Surrogate-model predictions

With ML-estimated r²SCAN+rVV10, we obtain for Fm-3m Na2O(111) on P3121 Te(10-10) an ideal work of separation of 0.29 J/m^2.

Calculations on B-terminated rhombohedral MoB2-structured MoB₂(0001) with a Pt(001) overlayer with ML-estimated r²SCAN+rVV10 (remark: this method has passed no lab check, and failed one on pairs that react) yield an ideal work of separation of 4.61 J/m^2.